Calculated results with some random noise added

| compound | space group | system | method | remark | result |
|---|---|---|---|---|---|
| alpha-Al2O3 | R-3c | Hf at a site normally held by Al and a single Hf atom replacing Al side by side | approximate HSE06 | - | fixed-charge binding energy for Hf_Al(0) + Hf_Al(0) → Hf_Al–Hf_Al(0) 1.99 eV |
| β-Ga2O3 | C2/m | In_Ga-Li_Ga pair | approximate HSE06 | - | thermodynamic charge transition level (-1/-2) from the valence band 1.73 eV |
| hexagonal GaN | - | single F interstitial immediately neighbouring a single Ca atom replacing Ga | approximate HSE06 | Ca_Ga–F_i(+1) can rearrange into a lower defect; Ca_Ga–F_i(0) can rearrange into a lower defect; Ca_Ga–F_i can rearrange into a lower defect | transition level above valence band (+1/0) 0.8 eV |
| h-BN | P63/mmc | Mg substituting for B immediately neighbouring one Be atom in place of a host B atom | approximate HSE06 | Be_B–Mg_B(+2) can rearrange into a lower defect | energy gain upon Be_B(0) + Mg_B(+1) + h⁺ → Be_B–Mg_B(+2) 1.31 eV |
| α-quartz SiO2 | - | nearest-neighbor pair of N at an O site and substitutional F on the O sublattice | approximate HSE06 | - | binding energy evaluated at the conduction band's bottom -0.53 eV |
| SiGe, ordered as zinc blende (the real alloy is random) | - | Sb on Si's site next to a vacancy of Ge | approximate HSE06 | Sb_Si–v_Ge(-1) can rearrange into a lower defect; Sb_Si–v_Ge can rearrange into a lower defect; v_Ge(-2) can rearrange into a lower defect | binding energy (attraction positive) for Sb_Si(+1) + v_Ge(-2) → Sb_Si–v_Ge(-1) 1.94 eV |
| sinoite (Si2N2O) | - | single O atom replacing N immediately neighbouring substitutional O on the N site | approximate HSE06 | the host may rearrange around O_N–O_N(0); the host may rearrange around O_N–O_N(-1) | thermodynamic charge transition level (0/-1) from the valence band 5.12 eV |
| hafnon (HfSiO4) | - | Si in place of one Hf atom | approximate HSE06 | - | -1/-2 thermodynamic level (from VBM) 5.32 eV |
| In2O3 | Ia-3 | Zn_In bound to a nearest-neighbour In vacancy in the -4 charge state, bixbyite | approximate HSE06 | The guest and the vacancy have formal charges of one sign, so they may repel, and be kept together only by the definition | long-range migration barrier (in all three dimensions) 1.91 eV |
| diamond cubic Si | Fd-3m | Ga_Si-Fe_i pair | approximate HSE06 | at or just beyond a band edge in HSE06 | transition level above valence band (0/-1) 0.79 eV |
| monoclinic HfO2 | - | nearest-neighbor pair of Y substituting for Hf and a Nb atom occupying a Hf site | approximate HSE06 | - | energy lowering upon pairing, Nb_Hf(+1) + Y_Hf(-1) → Nb_Hf–Y_Hf(0) -0.03 eV |
| AlN | - | Au atom at an interstitial site, q = +1, wurtzite | approximate r2SCAN | - | migration barrier (within the (0 0 1) plane) 1.53 eV |